Rough figures, taken from calculations and perturbed at random

Crystal & Symmetry & System & Theory & Remark & Result \\
\hline
α-quartz SiO2 & - & Al on Si's site next to interstitial Li & approximate HSE06 & - & ε(+1/0) above the valence band maximum 0.37 eV \\
diamond cubic Si & Fd-3m & complex of substitutional In on the Si sublattice and a C interstitial & approximate HSE06 & - & 0/-1 level relative to the VBM 0.34 eV \\
β-Si3N4 & - & Mg on Si's site next to a vacancy of N & approximate HSE06 & - & binding energy of the pair in charge state +1 4.06 eV \\
α-Al2O3 & - & one Hf atom in place of a host Al atom with substitutional Zr on the Al site as its nearest neighbour & approximate HSE06 & - & complex binding energy, Hf_Al(0) + Zr_Al(-1) → Hf_Al–Zr_Al(-1) 2.22 eV \\
rhombohedral LaAlO3 & - & substitutional magnesium on the aluminum sublattice next to a Sr_La substitution & approximate HSE06 & the host may rearrange around Mg_Al–Sr_La(+2); the host may rearrange around Mg_Al–Sr_La(+1) & transition level for +2/+1 relative to the VBM 0.1 eV \\
cubic GaAs & - & one Si atom in place of a host As atom as a nearest neighbour of the In-on-Ga substitution & approximate HSE06 & In_Ga–Si_As(0) may not be converged & binding energy (positive if they attract) (between neutral defects) -0.33 eV \\
polar orthorhombic HfO2 & - & Si_Hf–V_Hf complex in charge state -4 & approximate r2SCAN & - & migration barrier (along [1 0 0]) 3.33 eV \\
Hf0.5Zr0.5O2 in hafnia's polar orthorhombic form, with Hf and Zr in alternate (001) planes & - & single N atom replacing O paired with Ta on the Hf sublattice at nearest-neighbour distance & approximate HSE06 & the host may rearrange around N_O–Ta_Hf(+6); N_O–Ta_Hf(+6) may not be converged; the host may rearrange around N_O(+5); N_O(+5) may not be converged & binding energy (positive if they attract) (N_O(+5) + Ta_Hf(+1) → N_O–Ta_Hf(+6)) -0.04 eV \\
hexagonal La2O3 & - & N substituting for O paired with an empty O lattice site at nearest-neighbour distance & approximate HSE06 & a level of N_O–v_O may be missing & binding energy of the pair in charge state +1 0.37 eV \\
bixbyite In2O3 & - & nearest-neighbour pair of F substituting for O and the Sn_In substitutional defect & approximate HSE06 & - & binding energy of the +2 complex -0.28 eV \\
bulk hexagonal BN & - & substitutional B on the N sublattice paired with a H interstitial & approximate HSE06 & B_N(+1) may not be converged & pair binding energy for a Fermi level at the valence band's top -0.01 eV \\
monoclinic ZrO2 & P21/c & nearest-neighbour pair of one H atom in an interstitial position and the Si_Zr substitutional defect & approximate HSE06 & - & E_B (neutral) 0.68 eV \\
3C-SiC & - & vacancy-mediated Al_Si (V_Si partner) with charge -2, unpaired electrons: 3 & approximate HSE06 & The lowest form has the vacancy as far from the guest as the definition allows, so they may repel, and be kept together only by the definition; If the spin changes on the way, to 1 unpaired electrons, the barrier in r2SCAN could be as low as 3.68 eV; If the spin changes on the way, to 1 unpaired electrons, the barrier in HSE06 could be as low as 3.61 eV & migration barrier (in all three dimensions) 3.63 eV \\
AlN & - & Al-site Y with an adjacent Al vacancy with charge -3, wurtzite & approximate r2SCAN & - & migration barrier (within the (0 0 1) plane) 2.7 eV \\
wurtzite GaN & P63mc & nearest-neighbor pair of a missing N atom and Sn on the Ga site & approximate HSE06 & - & stabilization energy of the pair in Sn_Ga(+1) + v_N(0) → Sn_Ga–v_N(+1) 0.63 eV \\
cubic diamond (C) & - & B_C substitution next to an O atom occupying a C site & approximate HSE06 & - & reaction energy gain for B_C(-1) + O_C(-1) → B_C–O_C(-2) 0.35 eV \\
2H-MoS2 & P63/mmc & vacancy of Mo next to a vacancy of Mo & approximate HSE06 & v_Mo–v_Mo can rearrange into a lower defect & binding energy in the neutral charge state 2.8 eV \\
WSe2 & P63/mmc & Mg migration by the interstitial mechanism, bulk 2H, charge +2 & approximate r2SCAN & - & migration barrier (within the (0 0 1) plane) 0.97 eV \\
β-Ga2O3 & - & F occupying one O site and Cl substituting for O on neighbouring sites & approximate HSE06 & the host may rearrange around Cl_O–F_O(0); at or just beyond a band edge in HSE06 & +2/0 thermodynamic level (from VBM) 4.54 eV \\
rutile TiO2 & - & Si_Ti with a neighbouring V_Ti in charge state -4 & approximate r2SCAN & - & kinetic barrier to long-range diffusion (in all three dimensions) 1.55 eV \\
quartz-type GeO2 & - & nearest-neighbor pair of substitutional N on the O sublattice and Al at a Ge site & approximate HSE06 & Al_Ge–N_O(+2) has rearranged away from the named sites; the host may rearrange around Al_Ge–N_O(+2); the host may rearrange around N_O(+2) & charge-conserving binding energy for Al_Ge(0) + N_O(+2) → Al_Ge–N_O(+2) 1.99 eV \\
CuAu-I ordered InGaAs2 & P-4m2 & S-on-As substitution immediately neighbouring H at an interstitial site, an ordered alloy & approximate HSE06 & - & fixed-charge binding energy for S_As(+1) + H_i(+1) → S_As–H_i(+2) 0.07 eV \\
W & - & vacancy-mediated Co_W (V_W partner), bcc & approximate r2SCAN & - & migration barrier (in all three dimensions) 2.09 eV \\
HfSiO4 & I41/amd & Mo in interstitial configuration in charge state +2, zircon-type, unpaired electrons: 2 & approximate r2SCAN & - & long-range migration barrier (along [0 0 1]) 0.78 eV \\